Surrogate-model predictions

tetragonal PdHg(101) deposited on cubic TbHg(110) by estimated r2SCAN+rVV10 => work of separation 2.2 J/m²
cubic ZrRu(110) deposited on cubic RhSi(110) by estimated r2SCAN+rVV10 => work of separation 4.2 J/m²
cubic LaTe(100) deposited on tetragonal AgAlS2(110) by estimated r2SCAN+rVV10 (remark: this method failed a lab check: work of separation) => work of separation 0.9 J/m²
B2 VTc(111) deposited on tetragonal ZrSiSe(001) by estimated r2SCAN+rVV10 => work of separation 2.1 J/m²
F-43m GaAs(100) on I-4 Cu2ZnSnSe4(001) by estimated r2SCAN+rVV10 => work of separation 2.1 J/m²
orthorhombic YSi(111) deposited on hexagonal MnAs(10-10) by estimated r2SCAN+rVV10 => work of separation 1.7 J/m²
hexagonal V2AlC(0001) deposited on cubic TaIr3(111) by estimated r2SCAN+rVV10 => work of separation 6.8 J/m²
hexagonal AuSn(0001) deposited on tetragonal PdHg(110) by estimated r2SCAN+rVV10 => work of separation 1.9 J/m²
F-43m ZnSe(111)B on F-43m GaAs(111)B by estimated r2SCAN+rVV10 => work of separation 1.1 J/m²
α-Pt2Si(112) deposited on fluorite-type HgF2(110) by estimated r2SCAN+rVV10 (remark: this method failed a lab check: work of separation) => work of separation 2.3 J/m²
cubic MgAu(110) deposited on tetragonal Zr3Te(110) by estimated r2SCAN+rVV10 => work of separation 2.7 J/m²
orthorhombic BaZnOS(011) deposited on orthorhombic BaSi2O5(100) by estimated r2SCAN+rVV10 => work of separation 0.7 J/m²
cubic AuZn(100) deposited on monoclinic As2Te3(001) by estimated r2SCAN+rVV10 (remark: this method failed a lab check: work of separation) => work of separation 1.2 J/m²
cubic Pd16S7(110) deposited on fcc Au(110) by estimated r2SCAN+rVV10 => work of separation 2.4 J/m²
Pmn21 Ag3PS4(100) on F-43m BAs(100) by estimated r2SCAN+rVV10 => work of separation 1.3 J/m²
cubic NaBr(110) deposited on tetragonal Bi2O2Te(103) by estimated r2SCAN+rVV10 => work of separation 0.4 J/m²
tetragonal Ir3Si(101) deposited on rhombohedral Pt2Te3(0001) by estimated r2SCAN+rVV10 => work of separation 1.7 J/m²
fluorite CaF2(111) deposited on tetragonal Cs2HgO2(101) by estimated r2SCAN+rVV10 => work of separation 0.2 J/m²
zircon-type YVO4(100) deposited on enargite Cu3AsS4(010) by estimated r2SCAN+rVV10 => work of separation 0.7 J/m²
L10 NbIr(101) deposited on trigonal CaZn2As2(0001) by estimated r2SCAN+rVV10 (remark: this method failed a lab check: work of separation) => work of separation 2 J/m²
cubic LaPt2(111) deposited on rhombohedral Ba2PCl(0001) by estimated r2SCAN+rVV10 (remark: this method failed a lab check: work of separation) => work of separation 0.7 J/m²
Zr(0001)/WO2(111) by estimated r2SCAN+rVV10 (remark: this method has passed no lab check, and failed one on pairs that react) => work of separation 3.4 J/m²
Cmce KO(010) on P-4m2 Ga2AsP(100) [zincblende (110)] by estimated r2SCAN+rVV10 => work of separation 0.5 J/m²
P4/mmm TiAlN2(110) [rock salt (100)] on Im-3m Ir3Ge7(110) by estimated r2SCAN+rVV10 => work of separation 1.6 J/m²
tetragonal MnF2(100) deposited on cubic K2SnCl6(100) by estimated r2SCAN+rVV10 => work of separation 0.3 J/m²
hexagonal NbB2(10-11) deposited on L10 MnPt(001) by estimated r2SCAN+rVV10 => work of separation 3.8 J/m²
P4/mmm PdHg(111) on P63/m Si3N4(11-20) by estimated r2SCAN+rVV10 (remark: this method failed a lab check: work of separation) => work of separation 1.7 J/m²
hexagonal Ru2B3(10-10) deposited on hexagonal WSe2(0001) by estimated r2SCAN+rVV10 (remark: this method failed a lab check: work of separation) => work of separation 1 J/m²
orthorhombic Cu2GeTe3(010) deposited on TiO2(101) (I41/amd) by estimated r2SCAN+rVV10 (remark: this method failed a lab check: work of separation) => work of separation 0.3 J/m²
orthorhombic Ru2Si(001) deposited on rhombohedral RbSmS2(10-11) by estimated r2SCAN+rVV10 (remark: this method failed a lab check: work of separation) => work of separation 1.2 J/m²
hexagonal Nb3Se4(11-20) deposited on orthorhombic Co2Si(100) by estimated r2SCAN+rVV10 => work of separation 2.3 J/m²
tetragonal WSi2(001) deposited on hexagonal Nb2GaC(10-10) by estimated r2SCAN+rVV10 => work of separation 2.5 J/m²